Rough figures, taken from calculations and perturbed at random

Task: estimate the approximate HSE06 result for Ca on Al's site next to Si on Al's site in wurtzite AlN (P63mc) (remark: at or just beyond a band edge in HSE06).
Answer: thermodynamic charge transition level (0/-2) from the valence band 6.1 eV

Q: What does approximate HSE06 give for N on the Se sublattice directly beside a vacant Se site in bulk 2H-WSe2 (remark: N_Se–v_Se(-2) has its parts in two layers)?
A: The binding energy associated with N_Se(-1) + v_Se(-1) → N_Se–v_Se(-2) is 0.07 eV.